Surrogate-model predictions

With ML-predicted HSE06, we obtain for the Zr-Si pair (ZrGa–SiGa) in hexagonal gallium nitride a binding energy of the complex for Fermi level at the conduction band minimum (energy released on pairing) of -0.38 eV.